Approximate values: calculated results with some random noise added.

In this work, the electron barrier height shift for antimony replacing silicon at site 2, surrounded by 5 Ti, 2 Ge and 1 Si, in an amorphous Ti0.50(Si,Ge)0.50 film contacting Si0.5Ge0.5 (sample 22) at the approximate r2SCAN (VASP, relaxed, spin orbit: False) level is -0.04 eV.
For the Ga-for-Si substitution at plane 3, site 1 (4-fold coordinated by Si) in a-Ti0.50Si0.50-on-Si contact sample 2, the electron barrier height shift expected from approximate HSE06 + spin-orbit coupling is 0.2 eV.
Result for In for Si in the film (site 1, with 4 Ti and 3 Si as neighbours) at a contact of amorphous Ti0.50Si0.50 on Si, sample 3, approximate r2SCAN (VASP, relaxed, k points: 4, spin orbit: False) level, electron barrier height shift: about -0.17 eV.
The approximate r2SCAN (VASP, relaxed) value of the electron barrier height shift for carbon replacing silicon at site 6, surrounded by 6 Ti, 1 Ge and 1 Si, in an amorphous Ti0.33(Si,Ge)0.67 film contacting Si0.5Ge0.5 (sample 2) is -0.21 eV.
For the C-doped a-Ti0.50Si0.50/Si contact (wide sample 10, dopant on Si site 1 in plane 1, coordination: 1 Ti + 4 Si), approximate r2SCAN (VASP, relaxed, cutoff ev: 520, force limit: 0.015) gives the electron barrier height shift as about 0.12 eV.
The approximate r2SCAN (VASP, relaxed) data give the electron barrier height shift for the As-for-Si substitution at plane 2, site 1 (4-fold coordinated by Si) in a-Ti0.50Si0.50-on-Si contact sample 17 as -0.1 eV.
When the Se-doped a-Ti0.50Si0.50/Si contact (wide sample 1, dopant on Si site 8 in plane 3, coordination: 1 Ti + 4 Si) is treated with approximate r2SCAN (VASP, relaxed), the electron barrier height shift is -0.07 eV.
Modelling the Sn-for-Si substitution at plane 4, site 1 (4-fold coordinated by Si) in a-Hf0.50Si0.50-on-Si contact sample 2 with approximate HSE06 + spin-orbit coupling, one finds that the electron barrier height shift is 0.04 eV.
